{"formula": "crystalline HfTiN2 electrode on HfSiO4", "xc": "ML-r²SCAN", "remark": "a learned potential made the glass", "unrelaxed W_sep [J/m^2]": 1.50}
{"formula": "Mo3Cd electrode on HfO2", "xc": "ML-r²SCAN", "remark": "a learned potential made the glass", "unrelaxed W_sep [J/m^2]": 1.25}
{"formula": "crystalline W3Zn electrode on ZrO2", "xc": "ML-r²SCAN", "remark": "a learned potential made the glass", "unrelaxed W_sep [J/m^2]": 2.97}
{"formula": "NbY electrode on ZrO2, with 4.5 O/nm² at the interface", "xc": "ML-r²SCAN", "remark": "a learned potential made the glass", "unrelaxed W_sep [J/m^2]": 4.18}
{"formula": "Pd3Y electrode on Al2O3", "xc": "ML-r²SCAN", "remark": "a learned potential made the glass", "unrelaxed W_sep [J/m^2]": 1.91}
{"formula": "crystalline Ta3TiN4 on amorphous HfSiO4", "xc": "ML-r²SCAN", "remark": "a learned potential made the glass", "unrelaxed W_sep [J/m^2]": 0.62}
{"formula": "Cu3Fe electrode on HfO2", "xc": "ML-r²SCAN", "remark": "a learned potential made the glass", "unrelaxed W_sep [J/m^2]": 1.32}
{"formula": "AlMo electrode on Al2O3", "xc": "ML-r²SCAN", "remark": "a learned potential made the glass", "unrelaxed W_sep [J/m^2]": 1.61}
{"formula": "crystalline TiMoC2 electrode on HfSiO4, with 2 O/nm² at the interface", "xc": "ML-r²SCAN", "remark": "a learned potential made the glass", "unrelaxed W_sep [J/m^2]": 1.62}
{"formula": "crystalline LuN on amorphous HfSiO4 with 4.5 O/nm² between them", "xc": "ML-r²SCAN", "remark": "a learned potential made the glass", "unrelaxed W_sep [J/m^2]": 3.05}
{"formula": "Cu3Al on amorphous HfO2", "xc": "ML-r²SCAN", "remark": "a learned potential made the glass", "unrelaxed W_sep [J/m^2]": 1.61}
{"formula": "Zn3Ti on amorphous SiO2", "xc": "ML-r²SCAN", "remark": "a learned potential made the glass", "unrelaxed W_sep [J/m^2]": 0.45}
{"formula": "Pt3Mg on amorphous HfO2", "xc": "ML-r²SCAN", "remark": "a learned potential made the glass", "unrelaxed W_sep [J/m^2]": 2.36}
{"formula": "Fe3La electrode on ZrO2", "xc": "ML-r²SCAN", "remark": "a learned potential made the glass", "unrelaxed W_sep [J/m^2]": 2.83}
{"formula": "crystalline Hf3WN4 electrode on Al2O3", "xc": "ML-r²SCAN", "remark": "a learned potential made the glass", "unrelaxed W_sep [J/m^2]": 1.05}
{"formula": "crystalline Zr3TiN4 electrode on ZrO2, with 2 O/nm² at the interface", "xc": "ML-r²SCAN", "remark": "a learned potential made the glass", "unrelaxed W_sep [J/m^2]": 4.26}
{"formula": "crystalline Mo3ZrC4 on amorphous SiO2", "xc": "ML-r²SCAN", "remark": "a learned potential made the glass", "unrelaxed W_sep [J/m^2]": 0.78}
{"formula": "Ni3V electrode on HfO2, with 4.5 O/nm² at the interface", "xc": "ML-r²SCAN", "remark": "a learned potential made the glass", "unrelaxed W_sep [J/m^2]": 3.16}
{"formula": "largely disordered La3Sb on amorphous Al2O3 with 4.5 O/nm² between them", "xc": "ML-r²SCAN", "remark": "a learned potential made the glass", "unrelaxed W_sep [J/m^2]": 3.27}
{"formula": "MgSi electrode on HfO2", "xc": "ML-r²SCAN", "remark": "a learned potential made the glass", "unrelaxed W_sep [J/m^2]": 2.44}
{"formula": "largely disordered Sr3Al electrode on Al2O3, with 2 O/nm² at the interface", "xc": "ML-r²SCAN", "remark": "a learned potential made the glass", "unrelaxed W_sep [J/m^2]": 2.84}
{"formula": "Nb3Bi on amorphous SiO2", "xc": "ML-r²SCAN", "remark": "a learned potential made the glass", "unrelaxed W_sep [J/m^2]": 0.28}
{"formula": "Pb3Cr electrode on Al2O3", "xc": "ML-r²SCAN", "remark": "a learned potential made the glass", "unrelaxed W_sep [J/m^2]": 0.27}
{"formula": "Ir3Lu electrode on HfO2, with 4.5 O/nm² at the interface", "xc": "ML-r²SCAN", "remark": "a learned potential made the glass", "unrelaxed W_sep [J/m^2]": 3.82}
{"formula": "Mn3Ba electrode on HfSiO4, with 7 O/nm² at the interface", "xc": "ML-r²SCAN", "remark": "a learned potential made the glass", "unrelaxed W_sep [J/m^2]": 1.89}
{"formula": "Tc3Nb electrode on HfO2", "xc": "ML-r²SCAN", "remark": "a learned potential made the glass", "unrelaxed W_sep [J/m^2]": 2.75}
{"formula": "crystalline Nb3TaN4 electrode on Al2O3", "xc": "ML-r²SCAN", "remark": "a learned potential made the glass", "unrelaxed W_sep [J/m^2]": 0.96}
{"formula": "crystalline ZrWC2 electrode on Al2O3, with 2 O/nm² at the interface", "xc": "ML-r²SCAN", "remark": "a learned potential made the glass", "unrelaxed W_sep [J/m^2]": 2.76}
{"formula": "AuMg on amorphous HfO2", "xc": "ML-r²SCAN", "remark": "a learned potential made the glass", "unrelaxed W_sep [J/m^2]": 2.03}
{"formula": "Mg3La on amorphous Al2O3 with 4.5 O/nm² between them", "xc": "ML-r²SCAN", "remark": "a learned potential made the glass", "unrelaxed W_sep [J/m^2]": 2.59}
{"formula": "Cr3Ta on amorphous HfO2 with 7 O/nm² between them", "xc": "ML-r²SCAN", "remark": "a learned potential made the glass", "unrelaxed W_sep [J/m^2]": 3.04}
{"formula": "Hf3Mn on amorphous HfO2", "xc": "ML-r²SCAN", "remark": "a learned potential made the glass", "unrelaxed W_sep [J/m^2]": 3.79}